Estimates from a network trained on simulations for materials that may not exist (not first-principles results).

Sc2Zr2O7 gate dielectric on GaAs; ML-r²SCAN with hybrid band edges, after melting in r²SCAN (remark: this method failed a lab check); conduction band offset (CBO, Sc2Zr2O7 relative to GaAs): 1.7 eV
Sc0.9Be0.1O1.45 gate dielectric on GaN; ML-r²SCAN with hybrid band edges (remark: a learned potential made the glass; this method failed a lab check); conduction band offset (CBO, Sc0.9Be0.1O1.45 relative to GaN): 1.8 eV
Sm0.8Al0.2O1.5 gate dielectric on GaN; ML-r²SCAN with hybrid band edges (remark: a learned potential made the glass; this method failed a lab check; 4f levels left out); conduction band offset (CBO, Sm0.8Al0.2O1.5 relative to GaN): 1.5 eV
Si0.9Tm0.1O1.95 gate dielectric on 4H-SiC; ML-r²SCAN with hybrid band edges (remark: a learned potential made the glass; this method failed a lab check; 4f levels left out); conduction band offset (CBO, Si0.9Tm0.1O1.95 relative to 4H-SiC): 2.7 eV
SiN0.36O1.45 gate dielectric on InP; ML-r²SCAN with hybrid band edges (remark: a learned potential made the glass; this method failed a lab check); conduction band offset (CBO, Si1O1.45N0.36 relative to InP): 4.1 eV
amorphous TaPrO4 on Si; ML-r²SCAN with hybrid band edges (remark: a learned potential made the glass; this method failed a lab check; 4f levels left out); conduction band offset (CBO, TaPrO4 relative to Si): 1.4 eV
Nd2O3 gate dielectric on GaP; ML-r²SCAN with hybrid band edges (remark: a learned potential made the glass; this method failed a lab check; 4f levels left out); conduction band offset (CBO, Nd2O3 relative to GaP): 1.1 eV
Lu2O3 gate dielectric on 1L-MoS2; ML-r²SCAN with hybrid band edges (remark: a learned potential made the glass; this method failed a lab check); conduction band offset (CBO, Lu2O3 relative to MoS2): 3.2 eV
Dy0.7Pr0.3O0.91P0.39 gate dielectric on AlGaAs2; ML-r²SCAN with hybrid band edges (remark: a learned potential made the glass; this method failed a lab check; 4f levels left out); conduction band offset (CBO, Dy0.7Pr0.3O0.91P0.39 relative to AlGaAs2): 0.8 eV
amorphous Zr0.6Nb0.4O2.2 on SiGe3; ML-r²SCAN with hybrid band edges (remark: a learned potential made the glass; this method failed a lab check); conduction band offset (CBO, Zr0.6Nb0.4O2.2 relative to SiGe3): 1.1 eV
Ta0.9Sc0.1O2.4 gate dielectric on 4H-SiC; ML-r²SCAN with hybrid band edges (remark: a learned potential made the glass; this method failed a lab check); conduction band offset (CBO, Ta0.9Sc0.1O2.4 relative to 4H-SiC): 0.4 eV
Mg0.9Ge0.1O1.1 gate dielectric on 1L-WSe2; ML-r²SCAN with hybrid band edges (remark: a learned potential made the glass; this method failed a lab check); conduction band offset (CBO, Mg0.9Ge0.1O1.1 relative to WSe2): 2.1 eV
Zr0.9Ta0.1O1.49N0.37 gate dielectric on SiGe; ML-r²SCAN with hybrid band edges, after melting in r²SCAN (remark: this method failed a lab check); conduction band offset (CBO, Zr0.9Ta0.1O1.49N0.37 relative to SiGe): 1.0 eV
InN0.14O1.29 gate dielectric on InP; ML-r²SCAN with hybrid band edges (remark: a learned potential made the glass; this method failed a lab check); conduction band offset (CBO, In1O1.29N0.14 relative to InP): -0.8 eV
Sm0.9In0.1O1.5 gate dielectric on Ga2AsP; ML-r²SCAN with hybrid band edges (remark: a learned potential made the glass; this method failed a lab check; 4f levels left out); conduction band offset (CBO, Sm0.9In0.1O1.5 relative to Ga2AsP): 0.8 eV
amorphous Nd2Ti2O7 on Si; ML-r²SCAN with hybrid band edges (remark: a learned potential made the glass; this method failed a lab check; 4f levels left out); conduction band offset (CBO, Nd2Ti2O7 relative to Si): 1.1 eV
PTaO5 gate dielectric on GaAs; ML-r²SCAN with hybrid band edges (remark: a learned potential made the glass; this method failed a lab check); conduction band offset (CBO, PTaO5 relative to GaAs): 1.5 eV
Nb2Ge2O7 gate dielectric on Si; ML-r²SCAN with hybrid band edges (remark: a learned potential made the glass; this method failed a lab check); conduction band offset (CBO, Nb2Ge2O7 relative to Si): 0.6 eV
Si0.8In0.2O1.9 gate dielectric on GaN; ML-r²SCAN with hybrid band edges (remark: a learned potential made the glass; this method failed a lab check); conduction band offset (CBO, Si0.8In0.2O1.9 relative to GaN): 1.7 eV
Mg0.6Hf0.4O0.85N0.37 gate dielectric on 4H-SiC; ML-r²SCAN with hybrid band edges (remark: a learned potential made the glass; this method failed a lab check); conduction band offset (CBO, Mg0.6Hf0.4O0.85N0.37 relative to 4H-SiC): 0.0 eV
La0.6Ta0.4O1.9 gate dielectric on Si; ML-r²SCAN with hybrid band edges (remark: a learned potential made the glass; this method failed a lab check); conduction band offset (CBO, La0.6Ta0.4O1.9 relative to Si): 1.6 eV
amorphous Ge0.9Si0.1O2 on 4H-SiC; ML-r²SCAN with hybrid band edges (remark: a learned potential made the glass; this method failed a lab check); conduction band offset (CBO, Ge0.9Si0.1O2 relative to 4H-SiC): 0.3 eV
Hf0.7Sc0.3O1.85 gate dielectric on SiGe3; ML-r²SCAN with hybrid band edges (remark: a learned potential made the glass; this method failed a lab check); conduction band offset (CBO, Hf0.7Sc0.3O1.85 relative to SiGe3): 2.4 eV
amorphous Nb0.5Sc0.5O1.22N0.52 on GaN; ML-r²SCAN with hybrid band edges (remark: a learned potential made the glass; this method failed a lab check); conduction band offset (CBO, Nb0.5Sc0.5O1.22N0.52 relative to GaN): 0.4 eV
amorphous Ti0.7Sc0.3O1.85 on GaN; ML-r²SCAN with hybrid band edges (remark: a learned potential made the glass; this method failed a lab check); conduction band offset (CBO, Ti0.7Sc0.3O1.85 relative to GaN): 0.8 eV
Zr0.9P0.1O2.05 gate dielectric on 1L-MoS2; ML-r²SCAN with hybrid band edges (remark: a learned potential made the glass; this method failed a lab check); conduction band offset (CBO, Zr0.9P0.1O2.05 relative to MoS2): 1.9 eV
Ti0.6Be0.4O1.6 gate dielectric on GaN; ML-r²SCAN with hybrid band edges (remark: a learned potential made the glass; this method failed a lab check); conduction band offset (CBO, Ti0.6Be0.4O1.6 relative to GaN): 0.8 eV
Ti0.5Mg0.5O0.91N0.39 gate dielectric on GaSb; ML-r²SCAN with hybrid band edges (remark: a learned potential made the glass; this method failed a lab check); conduction band offset (CBO, Ti0.5Mg0.5O0.91N0.39 relative to GaSb): 1.2 eV
Zr0.9Dy0.1O1.95 gate dielectric on 1L-MoS2; ML-r²SCAN with hybrid band edges (remark: a learned potential made the glass; this method failed a lab check; 4f levels left out); conduction band offset (CBO, Zr0.9Dy0.1O1.95 relative to MoS2): 2.1 eV
Ti0.9Pr0.1O1.95 gate dielectric on 1L-WS2; ML-r²SCAN with hybrid band edges (remark: a learned potential made the glass; this method failed a lab check; 4f levels left out); conduction band offset (CBO, Ti0.9Pr0.1O1.95 relative to WS2): 0.3 eV
amorphous B0.7Dy0.3S1.5 on 4H-SiC; ML-r²SCAN with hybrid band edges (remark: a learned potential made the glass; this method failed a lab check; 4f levels left out); conduction band offset (CBO, B0.7Dy0.3S1.5 relative to 4H-SiC): 1.2 eV
Ti0.8Zn0.2O1.8 gate dielectric on Si3Ge; ML-r²SCAN with hybrid band edges (remark: a learned potential made the glass; this method failed a lab check); conduction band offset (CBO, Ti0.8Zn0.2O1.8 relative to Si3Ge): 0.4 eV